Properties predicted by machine learning for real and hypothetical materials (not first-principles results):

* MgNiIrCu in I-4m2: ML-DFT-r2SCAN DOS at EF with SOC 0.604 per eV per atom
* Bi2AgAuO6 in P2_1/c: ML-DFT-r2SCAN spin-orbit-corrected cohesive energy E_coh 3.27 eV/atom
* BaAgSb3 in P2_1/m: ML-r2SCAN+rVV10 reflectivity at 550 nm 50.4 %
* TiNbMoCr in P4mm: ML-DFT-r2SCAN first (lowest) plasmon energy 10.9 eV